Values estimated by a neural network for known or invented materials (not simulated directly)

[ML-r2SCAN+rVV10] glassy HfO2-TiO2-SiO2 (molar ratio 67:24:9) (remark: a learned potential made the glass): density = 7.60 g/cm³
[ML-r2SCAN+rVV10] glassy GeO2-TiO2-La2O3 (molar ratio 60.7:27:12.4) (remark: a learned potential made the glass): density = 4.69 g/cm³